Properties predicted by machine learning for possibly hypothetical materials:

orthorhombic GaO2H(100) with a tetragonal SrNb4O6(001) overlayer / ML-r2SCAN+rVV10 with HSE06 band edges (remark: this method failed a lab check) / Schottky barrier height for electrons: 0.4 eV
orthorhombic InGaN2(010) [wurtzite (10-10)] with a fcc Au(111) overlayer / ML-r2SCAN+rVV10 with HSE06 band edges (remark: this method failed a lab check) / Schottky barrier height for electrons: 0.4 eV
rhombohedral RbPrSe2(10-14) with a hexagonal NbN(10-10) overlayer / ML-r2SCAN+rVV10 with HSE06 band edges (remark: this method failed a lab check; 4f levels left out) / Schottky barrier height for electrons: 1.8 eV
rhombohedral Th3N4(0001) with a tetragonal CuAu(101) overlayer / ML-r2SCAN+rVV10 with HSE06 band edges (remark: this method failed a lab check) / Schottky barrier height for electrons: 1.1 eV